* orthorhombic Al8Se3S9 (No. 55), Se-on-Al antisite (Se_Al): ML-DD-RSH-CAM (remark: further charges may be stable) ε(0/1−) − Ev 1.50 eV
* orthorhombic magnesium hafnate (No. 62), P at the O position (P_O): ML-r²SCAN with HSE06 band edges (remark: further charges may be stable) ε(0/1−) − Ev 3.26 eV